{"compound": "orthorhombic TiMg2Li2C2N6", "space_group": "P2_12_12, No. 18", "method": "ML-hybrid DFT (HSE06)", "electronic dielectric constant": 4.28}
{"compound": "I solute in Pt at 600 K", "method": "ML-DFT (r2SCAN)", "grain boundary segregation free energy [eV]": -1.03}
{"compound": "tetragonal ZnCaP2", "space_group": "I4/mmm, No. 139", "system": "(114) surface", "method": "ML-DFT-PBEsol", "surface energy [J m⁻²]": 0.75}
{"compound": "Al0.375Ga0.625As0.875P0.125/Ga0.625In0.375P heterostructure grown on InP(001)", "method": "ML-HSE06 with spin–orbit coupling", "remark": "this method failed a lab check", "hole barrier from Al0.375Ga0.625As0.875P0.125 into In0.375Ga0.625P [eV]": 0.15}
{"compound": "palmierite-type Ba3P2O8(0001) covered by hexagonal CdS(0001)A", "method": "ML-r2SCAN+rVV10 with HSE06 band edges", "hole barrier from CdS into Ba3P2O8 [eV]": 1.19}
{"compound": "tetragonal Mo2B(211)/cubic La2Hf2O7(110)", "method": "ML-r2SCAN+rVV10", "remark": "this method failed a lab check", "interfacial work of separation [J m⁻²]": 1.18}
{"compound": "β′-NbRu(110)/cubic Li2AgSb(110)", "method": "ML-r2SCAN+rVV10", "remark": "this method failed a lab check", "interfacial work of separation [J m⁻²]": 2.38}
{"compound": "Zn", "space_group": "P63/mmc", "system": "dilute Cu solute", "method": "ML-DFT (r2SCAN)", "ΔH_sol (elemental solute reference) [eV]": 0.15}
{"compound": "orthorhombic Al3Co2Ba", "space_group": "Cmcm, No. 63", "method": "ML-DFT (r2SCAN)", "G [GPa]": 46.2}
{"compound": "bilayer IrI3", "method": "ML-r2SCAN+rVV10", "remark": "this method failed a lab check", "work of adhesion [J m⁻²]": 0.251}
{"compound": "Hg12Ga", "space_group": "Im-3", "system": "(111) surface", "method": "ML-DFT (r2SCAN)", "surface energy [J m⁻²]": 0.26}
{"compound": "Sc3Mn4O12", "space_group": "P1", "method": "ML-DFT (r2SCAN)", "estimated band gap E_g [eV]": 0.86}
{"compound": "rhombohedral MoSn3Ni18Sc8", "space_group": "R-3m, No. 166", "system": "pair of Ni_Sc and Sc_Ni antisite defects, charge: 0", "method": "ML-DFT (r2SCAN)", "energy cost of swapping two nearby atoms [eV]": 1.19}
{"compound": "orthorhombic Mg4Mn2Si4Hg3Te8S2", "space_group": "Amm2, No. 38", "method": "ML-r2SCAN+rVV10", "G [GPa]": 15.3}
{"compound": "orthorhombic NaRbCsAsSe2S2", "space_group": "Pmma, No. 51", "method": "ML-G0W0 with spin-orbit coupling", "estimated band gap E_g [eV]": 3.58}
{"compound": "Aea2 Si2CN4(100) on Fm-3m LaS(100)", "method": "ML-r2SCAN+rVV10", "remark": "this method failed a lab check", "interfacial work of separation [J m⁻²]": 1.48}
{"compound": "trigonal Rh9Pd8Al8Mn2Ti3", "space_group": "P-3m1, No. 164", "system": "(11-20) surface", "method": "an ML model of the study of adsorption in HSE06 (starting from r2SCAN's structures)", "ΔE_N* (HSE06) [eV]": -0.72}
{"compound": "Ba2Y2S5", "space_group": "Pnma", "system": "temperature: 300", "method": "ML-r2SCAN+rVV10", "κ_L (avg., isotopically pure, 300 K, r2SCAN-BTE) [W m-1 K-1]": 2.00}
{"compound": "monoclinic Ti2Ca3Li4N6", "space_group": "C2/m, No. 12", "method": "ML-r2SCAN, quasi-harmonic to first order", "average linear CTE at 300 K (r2SCAN) [10⁻⁶/K]": 12.3}
{"compound": "monolayer Bi2Se3 contacted by ZrTe2", "method": "ML-r2SCAN+rVV10", "unrelaxed work of separation W_sep [J m⁻²]": 0.25}
{"compound": "LaYPtAg", "space_group": "F-43m", "method": "ML-DFT (r2SCAN)", "plasma energy ħω_p [eV]": 4.77}
{"compound": "TiCr2/Ge(111) stack", "method": "ML-DFT (r2SCAN)", "interfacial energy per unit area (γ_int) [J m⁻²]": 0.25}
{"compound": "NbN(001) with an Ir(111) overlayer", "method": "ML-r2SCAN+rVV10", "remark": "this method failed a lab check", "interfacial work of separation [J m⁻²]": 3.60}
{"compound": "P-421c Pd4S(110) on Pm-3m BaZrO3(100)", "method": "ML-r2SCAN+rVV10 with HSE06 band edges", "remark": "this method failed a lab check", "Schottky barrier to the conduction band [eV]": 2.09}